# Surrogate-model predictions for known or invented materials (not simulated directly)

compound, space group, system, theory, surface energy [J/m²]
Y4As3 (yttrium arsenide), "I-43d, cubic", (211) facet, ML-PBEsol, 1.16
ScF3N4, P-3m1, (01-11) surface, ML-r2SCAN, 0.13
KB4N4, "R-3m, rhombohedral", (01-12) facet, ML-r2SCAN, 0.89
Ag2CuSbSe4, "I-42m, tetragonal", (100) facet, ML-r2SCAN, 0.27